Estimated by a model fitted to DFT

Cmce Ga(111)/Fm-3m K2SnCl6(111) stack; estimated r2SCAN+rVV10 (remark: this method failed a lab check: work of separation); work of separation 0.45 J/m²
P63/mmc Hf(0001) on I4/mmm NbPd3(101); estimated r2SCAN+rVV10; work of separation 4.39 J/m²
P63/mmc Be(0001)/Pm-3m Fe4N(100) stack; estimated r2SCAN+rVV10; work of separation 4.25 J/m²
Fd-3m MgIn2S4(100) on P21/c ZnAs2(100); estimated r2SCAN+rVV10; work of separation 0.87 J/m²
P-3m1 PtTe2(0001) on Pm-3n V3Sb(100); estimated r2SCAN+rVV10; work of separation 2.05 J/m²
C2/m CuAl(001)/Pnma AlO2H(100) stack; estimated r2SCAN+rVV10 (remark: this method failed a lab check: work of separation); work of separation 0.67 J/m²
P6/mmm VB2(10-11) on P-4m2 AlInAs2(112) [zincblende (110)]; estimated r2SCAN+rVV10 (remark: this method failed a lab check: work of separation); work of separation 1.39 J/m²
Pa-3 PdAs2(100)/P63/mmc Pt2B(0001) stack; estimated r2SCAN+rVV10; work of separation 2.6 J/m²
I4/mmm NbPd3(001)/P-3m1 TiTe2(0001) stack; estimated r2SCAN+rVV10; work of separation 1.69 J/m²
P-3m1 SiTe2(0001)/P-3m1 Sc2C(01-11) stack; estimated r2SCAN+rVV10; work of separation 1.8 J/m²
Fm-3m Cu(111)/Fm-3m RbCl(100) stack; estimated r2SCAN+rVV10 (remark: this method failed a lab check: work of separation); work of separation 0.34 J/m²
Pmn21 Cu2CdSiS4(010)/P6/mmm Li3N(11-20) stack; estimated r2SCAN+rVV10; work of separation 1.57 J/m²